Estimates for ideal, clean interfaces

{"compound": "dimolybdenum nitride (101) [I4_1/amd] deposited on titanium monoboride (210) [Pnma]", "method": "ML-predicted r2SCAN+rVV10", "ideal work of separation [J/m²]": 4.5}
{"compound": "tungsten trioxide (001) [P4/nmm] deposited on NdSF(001) [P4/nmm]", "method": "ML-predicted r2SCAN+rVV10", "ideal work of separation [J/m²]": 0.6}
{"compound": "yttrium monoselenide (100) [Fm-3m] deposited on barium zinc oxysulfide (010) [Cmcm]", "method": "ML-predicted r2SCAN+rVV10", "remark": "this method failed a lab check: work of separation", "ideal work of separation [J/m²]": 0.7}
{"compound": "R-3m MoB2(10-14) on Cmcm ScGe2(001)", "method": "ML-predicted r2SCAN+rVV10", "ideal work of separation [J/m²]": 2.5}
{"compound": "lithium zinc phosphide (110) [F-43m] deposited on SrGd2O4(001) [Pnma]", "method": "ML-predicted r2SCAN+rVV10", "ideal work of separation [J/m²]": 0.7}
{"compound": "scandium diboride (10-11) [P6/mmm] deposited on TiIr3(110) [Pm-3m]", "method": "ML-predicted r2SCAN+rVV10", "ideal work of separation [J/m²]": 4.5}
{"compound": "iron(110) coating on hafnium nitride (001) (rock salt structure)", "method": "ML-predicted r2SCAN+rVV10", "remark": "this method has passed no lab check, and failed one on pairs that react", "ideal work of separation [J/m²]": 3.1}
{"compound": "I-42m Cu2ZnGeS4(110) on C2/c SrSiO3(11-1)", "method": "ML-predicted r2SCAN+rVV10", "ideal work of separation [J/m²]": 0.5}
{"compound": "germanium nitride (10-10) [P31c] deposited on SrN6(011) [Fddd]", "method": "ML-predicted r2SCAN+rVV10", "ideal work of separation [J/m²]": 0.9}
{"compound": "AlInN2(110) [Pmc2_1] [wurtzite (10-10)] deposited on thallium iodide (010) [Cmcm]", "method": "ML-predicted r2SCAN+rVV10", "ideal work of separation [J/m²]": 0.8}
{"compound": "zirconium diboride (10-11) [P6/mmm] deposited on tantalum triselenide (001) [P2_1/m]", "method": "ML-predicted r2SCAN+rVV10", "ideal work of separation [J/m²]": 1.6}
{"compound": "tungsten(110) [Im-3m] deposited on FeAl6(100) [Cmcm]", "method": "ML-predicted r2SCAN+rVV10", "ideal work of separation [J/m²]": 4.2}
{"compound": "PdCoO2(01-12) [R-3m] deposited on FeAl6(100) [Cmcm]", "method": "ML-predicted r2SCAN+rVV10", "ideal work of separation [J/m²]": 2.8}
{"compound": "CoPt(100) [P4/mmm] deposited on strontium zinc oxide (001) [Pnma]", "method": "ML-predicted r2SCAN+rVV10", "remark": "this method failed a lab check: work of separation", "ideal work of separation [J/m²]": 1.6}
{"compound": "R-3m NaYS2(0001) on Fddd RuAl2(001)", "method": "ML-predicted r2SCAN+rVV10", "ideal work of separation [J/m²]": 0.5}
{"compound": "CuAl(001) [C2/m] deposited on palladium diantimonide (110) [Pa-3]", "method": "ML-predicted r2SCAN+rVV10", "ideal work of separation [J/m²]": 2.2}
{"compound": "gallium selenide (0001) [P6_3/mmc] deposited on Gd3BiO3(001) [C2/m]", "method": "ML-predicted r2SCAN+rVV10", "ideal work of separation [J/m²]": 0.6}
{"compound": "TmAu(100) [Pm-3m] deposited on antimony(01-15) [R-3m]", "method": "ML-predicted r2SCAN+rVV10", "ideal work of separation [J/m²]": 2.1}
{"compound": "indium monotelluride (100) [Fm-3m] deposited on palladium sulfide (101) [P4_2/m]", "method": "ML-predicted r2SCAN+rVV10", "remark": "this method failed a lab check: work of separation", "ideal work of separation [J/m²]": 1}
{"compound": "BaNbO3(100) [Pm-3m] deposited on zirconium silicon selenide (001) [P4/nmm]", "method": "ML-predicted r2SCAN+rVV10", "ideal work of separation [J/m²]": 1.2}
{"compound": "chrome carbide (100) [Pnma] deposited on tungsten diselenide (0001) [P6_3/mmc]", "method": "ML-predicted r2SCAN+rVV10", "remark": "this method failed a lab check: work of separation", "ideal work of separation [J/m²]": 1.4}
{"compound": "Ta6S(100) [C2/c] deposited on Ru2Si(010) [Pnma]", "method": "ML-predicted r2SCAN+rVV10", "ideal work of separation [J/m²]": 4.2}
{"compound": "molybdenum(110) [Im-3m] deposited on silicon disulfide (010) [Ibam]", "method": "ML-predicted r2SCAN+rVV10", "remark": "this method failed a lab check: work of separation", "ideal work of separation [J/m²]": 1.9}
{"compound": "TaIr3(110) [Pm-3m] deposited on PdGa(110) [P2_13]", "method": "ML-predicted r2SCAN+rVV10", "ideal work of separation [J/m²]": 4.5}
{"compound": "YPt3(111) [Pm-3m] deposited on silver sulfate (001) [Fddd]", "method": "ML-predicted r2SCAN+rVV10", "remark": "this method failed a lab check: work of separation", "ideal work of separation [J/m²]": 2.1}
{"compound": "Ti3AlN(110) [Pm-3m] deposited on lead(100) [Fm-3m]", "method": "ML-predicted r2SCAN+rVV10", "ideal work of separation [J/m²]": 2.5}
{"compound": "P-421m BaSe3(101) on Fm-3m Li2Se(111)", "method": "ML-predicted r2SCAN+rVV10", "ideal work of separation [J/m²]": 0.4}
{"compound": "Nb3B4(001) [Immm] deposited on copper tantalum selenide (110) [P-43m]", "method": "ML-predicted r2SCAN+rVV10", "remark": "this method failed a lab check: work of separation", "ideal work of separation [J/m²]": 2}
{"compound": "P-6m2 ZrTe(10-11) on R-3m SrSn2As2(0001)", "method": "ML-predicted r2SCAN+rVV10", "ideal work of separation [J/m²]": 1.1}
{"compound": "HgIn(01-12) [R-3m] deposited on strontium indate (100) [Pnma]", "method": "ML-predicted r2SCAN+rVV10", "remark": "this method failed a lab check: work of separation", "ideal work of separation [J/m²]": 1.5}
{"compound": "LaPb3(111) [Pm-3m] deposited on thallium bismuth sulfide (0001) [R-3m]", "method": "ML-predicted r2SCAN+rVV10", "remark": "this method failed a lab check: work of separation", "ideal work of separation [J/m²]": 0.4}
{"compound": "RbNdS2(0001) [R-3m] deposited on hafnium oxide (101) [P4_2/nmc]", "method": "ML-predicted r2SCAN+rVV10", "ideal work of separation [J/m²]": 0.3}